Estimates for ideal, clean interfaces

Formula, Theory, Work of separation [J/m²]
TiSi2 (001) (Fddd)/cubic BaMoO3 (100) stack, surrogate r²SCAN+rVV10, 2.63